Formula & Theory & Remark & Separation energy per unit area [J m⁻²] \\
\hline
bilayer of Ga$_{2}$Te$_{3}$ & ML-r²SCAN+rVV10 & this method failed a lab check & 0.26 \\
bilayer of TaOsS$_{4}$ & ML-r²SCAN+rVV10 & this method failed a lab check & 0.36 \\
bilayer of AuAgBr$_{4}$ & ML-r²SCAN+rVV10 & this method failed a lab check & 0.25 \\
bilayer Pt2SbTe2 & ML-r²SCAN+rVV10 & this method failed a lab check & 0.56 \\
bilayer of TaSAs & ML-r²SCAN+rVV10 & this method failed a lab check & 0.40 \\
bilayer of SiGa$_{2}$ & ML-r²SCAN+rVV10 & this method failed a lab check & 0.37 \\
bilayer of VCTeO$_{3}$F$_{3}$ & ML-r²SCAN+rVV10 & this method failed a lab check & 0.39 \\
bilayer of VTcSe$_{4}$ & ML-r²SCAN+rVV10 & this method failed a lab check & 0.35 \\
bilayer of NaTaCl$_{6}$ & ML-r²SCAN+rVV10 & this method failed a lab check & 0.22 \\
bilayer of PbS$_{2}$ & ML-r²SCAN+rVV10 & this method failed a lab check & 0.32 \\
bilayer of Y$_{2}$AsI$_{2}$ & ML-r²SCAN+rVV10 & this method failed a lab check & 0.22 \\
bilayer HfSe3 & ML-r²SCAN+rVV10 & this method failed a lab check & 0.34 \\
bilayer of NbRuS$_{4}$ & ML-r²SCAN+rVV10 & this method failed a lab check & 0.37 \\
bilayer TaRuS4 & ML-r²SCAN+rVV10 & this method failed a lab check & 0.36 \\
bilayer of TaIrSe$_{4}$ & ML-r²SCAN+rVV10 & this method failed a lab check & 0.34 \\
bilayer of WLi$_{2}$Se$_{4}$ & ML-r²SCAN+rVV10 & this method failed a lab check & 0.21 \\
bilayer of Ca$_{3}$Cu$_{2}$O$_{4}$I$_{2}$ & ML-r²SCAN+rVV10 & this method failed a lab check & 0.28 \\
bilayer of CdSeO$_{3}$(H$_{2}$O) & ML-r²SCAN+rVV10 & this method failed a lab check & 0.26 \\
bilayer of Li$_{2}$Sn(OH)$_{6}$ & ML-r²SCAN+rVV10 & this method failed a lab check & 0.46 \\
bilayer of TeO$_{2}$ & ML-r²SCAN+rVV10 & this method failed a lab check & 0.45 \\
bilayer of HfZrSe$_{4}$ & ML-r²SCAN+rVV10 & this method failed a lab check & 0.29 \\
bilayer Ti2PdS6 & ML-r²SCAN+rVV10 & this method failed a lab check & 0.33 \\
bilayer of Cr$_{2}$Te$_{3}$ & ML-r²SCAN+rVV10 & this method failed a lab check & 0.37 \\
bilayer of Hf$_{2}$PTe$_{2}$ & ML-r²SCAN+rVV10 & this method failed a lab check & 0.36 \\